- film of hexagonal Sm(0001) on orthorhombic RuB2(100): ML-r2SCAN+rVV10 (remark: this method failed a lab check) work of separation 3.75 J m-2
- ordered BeSnAs0.5P1.5 [C2, no. 5]: ML-r2SCAN+rVV10 estimated energy gap 1.04 eV
- SrO(110)/Cr(110) interface: ML-r2SCAN+rVV10 with HSE06 band edges φBn 0.90 eV
- PdTi9Li8B36(0001) slab [R-3m, no. 166]: ML-r²SCAN surface energy σ 0.59 J m-2
- InxGa1−xSb (x = 0.5)/AlAs1−xSbx (x = 0.8125) interface (substrate: GaAs0.0625Sb0.9375(001)): ML-HSE06+SOC (remark: this method failed a lab check) conduction band discontinuity ΔEc (positive if higher in AlAs0.1875Sb0.8125) 0.44 eV
- Zr3Cr on amorphous SiO2: ML-r²SCAN (remark: a learned potential made the glass) unrelaxed W_sep 3.01 J m-2
- AgNbO3/K0.5Na0.5NbO3 on LaGaO3(001): an ML model of a dielectric-dependent hybrid+SOC (remark: this method failed a lab check) conduction band discontinuity ΔEc (positive if higher in K0.5Na0.5NbO3) 0.09 eV
- Ag2GeTe3 [Imm2], neutral Te vacancy, Te-rich: ML-r2SCAN+rVV10 defect formation energy 1.03 eV
- CoSm3O6(010) slab [Fdd2, no. 43]: ML-r²SCAN (remark: 4f levels left out) ionization potential 4.77 eV
- MgNb2O6 (magnesium niobate) [Pbcn, no. 60], Al dopant on a Mg site: ML-r2SCAN with HSE06 band edges (remark: further charges may be stable) E(0/+1) - E_VBM 4.30 eV
- Al3Ta on amorphous Al2O3, interfacial oxygen 2 nm⁻²: ML-r²SCAN (remark: a learned potential made the glass) unrelaxed W_sep 1.89 J m-2
- CaAg2I4 [P-42m, no. 111]: ML-HSE06 estimated energy gap 3.70 eV